{"formula": "Th2Se5", "sg": "Pbcn", "case": "Br on Se's site", "xc": "ML-hybrid DFT (HSE06)", "remark": "further charges may be stable", "ε(+/0) − Ev [eV]": 1.37}
{"formula": "PSe", "sg": "F-43m, cubic", "case": "Se-on-P antisite defect", "xc": "ML-DD-RSH-CAM", "remark": "further charges may be stable", "ε(+/0) − Ev [eV]": 1.02}
{"formula": "Al4SiC4", "sg": "P63mc, hexagonal", "case": "Ti incorporated on the Al sublattice", "xc": "ML-r2SCAN with HSE06 band edges", "remark": "further charges may be stable", "ε(+/0) − Ev [eV]": 1.88}
{"formula": "K2CaHfSe4", "sg": "P2/m", "case": "interstitial Se", "xc": "ML-r2SCAN+rVV10 with HSE06 band edges", "remark": "further charges may be stable", "ε(+/0) − Ev [eV]": 0.26}